Compound  Space group  System  Functional  Remark  Result
Ba2NiCuN  P4/mmm  (110) surface  ML-r²SCAN  -  work function 2.15 eV
melt-quenched amorphous GeAsTe (atomic ratio Ge:As:Te = 52:26:22)  -  -  ML-r²SCAN  a learned potential made the glass  ε(0) 25.4
PbGe0.5Hf0.5O3/Ag0.5K0.5NbO3 heterostructure, coherently strained to (001)-oriented LaScO3  -  -  an ML model of a dielectric-dependent hybrid with spin–orbit coupling  this method failed a lab check  Ev(first layer) - Ev(second layer) 0.36 eV
melt-quenched amorphous B27.2Pb16O56.8  -  -  ML-r2SCAN with HSE06's shift  a learned potential made the glass; this method failed a lab check  predicted Tauc band gap 4.10 eV
Sc2Ir3Al2(101) surface  P222_1, No. 17  -  ML-r²SCAN  -  work function 3.92 eV
amorphous Ti44Zr32Ba24 oxide  -  -  ML-r2SCAN with HSE06's shift  a learned potential made the glass; this method failed a lab check  predicted Tauc band gap 4.51 eV
Pm-3m LiTl(100)/Cmcm Hf3AlN(001) junction  -  -  ML-r2SCAN+rVV10  this method failed a lab check  work per unit area to separate the interface into two free surfaces 2.02 J/m2
Ti3Se  P4/nmm, No. 129  -  ML-r²SCAN  -  ρ(300 K) 52 micro-ohm cm
Pd5Au7  Imm2  (130) surface  ML-r²SCAN  -  work function 5.26 eV
yttrium pyrogermanate  P2_1/c, No. 14  Os on the Y site, at the allowed chemical potentials that minimize its formation energy  ML-r2SCAN with HSE06 band edges  further charges may be stable  formation energy with the Fermi level at midgap 1.76 eV
β-Al0.5In0.25Ga1.25O3/β-AlGaO3 heterostructure, coherently strained to (−201)-oriented β-Al1.5Ga0.5O3  -  -  an ML model of a dielectric-dependent hybrid with spin–orbit coupling  this method failed a lab check  Ev(first layer) - Ev(second layer) 0.43 eV
Ti4Fe4Si7  I4/mmm  -  ML-r²SCAN  without LO-TO splitting  highest-frequency Γ mode without LO–TO splitting 493 cm^-1
melt-quenched amorphous Ge23Li10.7Y6O60.3  -  -  ML-r2SCAN+rVV10  a learned potential made the glass  modulus of elasticity 78 GPa
LiAgV2O4F4(010) surface  P2/c, No. 13  -  ML-r²SCAN  -  surface energy 0.29 J/m2
Ba4GeO5  R-3m, No. 166  -  ML-r2SCAN+rVV10  without LO-TO splitting  highest-frequency Γ mode without LO–TO splitting 581 cm^-1
AgZn on H-terminated diamond(111)  -  -  ML-r2SCAN with HSE06 band edges  this method failed a lab check  Schottky barrier Φn 4.83 eV
Na2Ca2Mn2CoO10  C2, No. 5  -  ML-r2SCAN+U  -  bulk modulus B0 93 GPa
Cr2GeO5  I4_1/amd, No. 141  -  ML-HSE  -  predicted VBM–CBM gap 4.11 eV
Re(0001)/ML SnSe junction  -  -  ML-r2SCAN+rVV10  -  unrelaxed interfacial cleavage energy 2.65 J/m2
Nd2ScInO6  P31m  (0001) surface, from the bulk band edges  ML-HSE  4f levels left out  valence band maximum below the vacuum level 6.48 eV
BaNa4Sr  Fd-3m  -  ML-r²SCAN  -  bulk modulus B0 9.4 GPa
F-43m CuBr(100)/P6_3mc CdSe(0001)A junction, fit 2  -  -  ML-r2SCAN+rVV10  this method failed a lab check  work per unit area to separate the interface into two free surfaces 0.87 J/m2
R3m InGaZnO4(11-20)/I-42d CdSnP2(110) junction  -  -  ML-r2SCAN+rVV10  this method failed a lab check  work per unit area to separate the interface into two free surfaces 1.11 J/m2
LaNiRhSi2  P4/nmm, No. 129  -  ML-r²SCAN  -  shear elastic modulus 79 GPa
a-MoYP (atomic ratio Mo:Y:P = 78:11:11)  -  -  ML-r²SCAN  a learned potential made the glass; the modulus is about 15% above a fully relaxed glass's  modulus of elasticity 140 GPa
CoMn2O5  Cc, No. 9  -  ML-HSE  -  predicted VBM–CBM gap 1.80 eV
ML MoS2 covered by a-Ba0.7Ta0.3O1.45  -  -  ML-r2SCAN with hybrid band edges  a learned potential made the glass; this method failed a lab check  electron tunneling barrier 3.46 eV
La5Ru2Pd  I4/mcm, No. 140  -  ML-r²SCAN  -  shear elastic modulus 10.6 GPa
antiperovskite Ti3InN(110) surface  -  -  an ML model of the study of adsorption in HSE06 (starting from r2SCAN's structures)  -  F adsorption energy (HSE06) -2.82 eV
SrCa3N  P2_1/c, No. 14  -  ML-r²SCAN  -  bulk modulus B0 24.3 GPa
CaMg2B4PdF20  Immm  -  ML-r²SCAN  -  static relative permittivity 4.31
ZnAl3  R-3m, No. 166  Al/Zn site exchange, charge: 0  ML-r²SCAN  -  energy required to interchange two atoms on nearby lattice sites 0.17 eV